However they are worded, all statements below give machine-learned estimates of the named method's results, not calculations or measurements. Some random noise has been added.

Property: interface segregation energy; system: a single Ta interstitial sitting between the NiSi film and the Ge(110) surface (remark: an idealized interface); estimated r2SCAN value: -3.0 eV.
Note on the Mo_i defect at the buried interface of WNi4-covered Si(111) (remark: an idealized interface): bulk-to-interface segregation energy with estimated r2SCAN is about -2.5 eV.
In this work, the interface segregation energy (referenced to the dopant inside the semiconductor, negative if the best interface site attracts it) for interstitial Ti in the interfacial region of Pd5B2/Si(111) (remark: an idealized interface) at the estimated r2SCAN level is -2.0 eV.
According to estimated r2SCAN, the solute segregation energy (energy with the dopant at its preferred interface site less that with it in the semiconductor) for the Nb3Pt/Si(001) heterointerface hosting one Zr atom in an interstitial position (remark: an idealized interface) equals -3.13 eV.
For the segregation energy per dopant atom for the S interstitial at the junction of Hf5Ga3 and Si(001) (remark: an idealized interface), the estimated r2SCAN value is about -2.9 eV.
